## Ca2Pt3O8 in R-3m, Pd on O's site
ML-HSE06 hybrid DFT results
remark: further charges may be stable
(0/−) charge transition level above the VBM: 1.53 eV

## Pb5HfSn4O15 in Cmm2, Hf vacancy, in the growth that favours it most
ML-r2SCAN with HSE06 band edges results
remark: further charges may be stable
formation energy with the Fermi level at midgap: 2.26 eV

## orthorhombic Sr2PtSn3 in Fmmm, No. 69
ML-r2SCAN meta-GGA results
predicted bandgap: 0.00 eV

## Sr8Ca4Cu3 in I4/m
ML-GGA-PBEsol results
predicted bandgap: 0.00 eV

## orthorhombic Pb2GaSbS5 in Cmc21, No. 36
ML-r2SCAN and HSE06 results
high-frequency dielectric constant ε_∞: 8.7

## monoclinic ZnWAs4O12 in C2/c, No. 15
ML-r2SCAN+U results
remark: without LO-TO splitting
highest Γ-point phonon frequency: 985 cm⁻¹

## monoclinic C15F11I2InN3 in C2/c, No. 15
ML-r2SCAN+rVV10 results
formation energy per atom: -0.64 eV atom⁻¹

## tetragonal Y3MgSi4 in P4/mmm, No. 123
ML-r2SCAN meta-GGA results
K_0: 82 GPa

## hexagonal Y3Ni13C2 in P6/mmm, No. 191, (C_Ni + Ni_C) defect complex, charge: 0
ML-r2SCAN meta-GGA results
energy required to interchange two atoms on nearby lattice sites: 2.73 eV

## β-Ga2O3/β-Al0.25Ga1.75O3 heterojunction, pseudomorphic on β-Al0.5In0.5GaO3(001)
an ML model of a dielectric-dependent hybrid + SOC results
remark: this method failed a lab check
CBO (second layer − the first layer): 0.17 eV

## MgGa2 on Ge(110)
ML-r2SCAN meta-GGA results
specific interfacial energy: 0.57 J/m2

## orthorhombic Ba3CaSn4O12 in Pmmm, No. 47, neutral V_O center, O-rich
ML-r2SCAN meta-GGA results
E_f: 4.37 eV

## orthorhombic ZnSnGeO5 in Immm, No. 71
ML-r2SCAN meta-GGA results
m_e*: 0.265 m_0

## monoclinic Y4Ge2Sb3Te2 in C2/m, No. 12
ML-r2SCAN+rVV10 results
modulus of elasticity in shear: 37.4 GPa

## TiTe2/1L-ZrNCl
ML-r2SCAN+rVV10 results
work per unit area to rigidly separate the interface: 0.22 J/m2

## monoclinic KGaSe2 in C2/c, No. 15
ML-r2SCANh results
predicted bandgap: 3.23 eV

## orthorhombic (NH4)2H2Ge2O6 in Pccn, No. 56
ML-r2SCAN+rVV10 results
m_e*: 0.51 m_0

## hexagonal KLiS(10-12) in P63/mmc, No. 194
an ML model of the study of adsorption in HSE06 (starting from r2SCAN's structures) results
ΔE_S* (HSE06): -0.14 eV

## tetragonal TaMoN(001) in P4/nmm, No. 129
an ML model of the study of adsorption in HSE06 (starting from r2SCAN's structures) results
ΔE_H* (HSE06): -0.41 eV

## CuTb16P15 in Im-3m, (310) surface
ML-GGA-PBEsol results
E_surf: 1.02 J/m2

## P-3m1 Ta2C(01-11) on P42/nmc HgI2(001)
ML-r2SCAN+rVV10 with HSE06 band edges results
remark: this method failed a lab check
electron Schottky barrier: 0.12 eV

## orthorhombic Ba2CuInS4(100) in C222, No. 21
ML-r2SCAN meta-GGA results
ionisation energy: 4.62 eV

## Ti(10-11)/SrIn2P2(0001) contact
ML-r2SCAN+rVV10 with HSE06 band edges results
remark: this method failed a lab check
electron Schottky barrier: 0.85 eV

## trigonal K2RbLi3Ta4Nb2O12 in P-3m1, No. 164
ML-r2SCAN meta-GGA results
electronic dielectric permittivity ε_el (r2SCAN meta-GGA): 6.85